Machine-learning estimates, not calculations

| crystal | method | remark | work of separation [J/m2] |
|---|---|---|---|
| Ta$_2$B(101)/Ba(110) interface | ML-predicted r2SCAN+rVV10 | this method has passed no lab check, and failed one on pairs that react | 1.93 |
| Pnma SrCaGe(001) deposited on P4$_2$/mnm NiF$_2$(100) | ML-predicted r2SCAN+rVV10 | - | 0.86 |
| Pm-3m TmTl(110) on F-43m TmNiSb(110) | ML-predicted r2SCAN+rVV10 | this method failed a lab check: work of separation | 2.09 |
| P4/nmm PaAs$_2$(001) deposited on P$\bar{6}$m2 NbN(10$\bar{1}$0) | ML-predicted r2SCAN+rVV10 | - | 1.87 |